These calculated values have been blurred a little, so none is exact

Task: estimate the approximate HSE06 hybrid DFT result for an yttrium–niobium defect pair (Y_{Hf}–Nb_{Hf}) in monoclinic HfO2.
Answer: (1+/0) CTL above the VBM 0.16 eV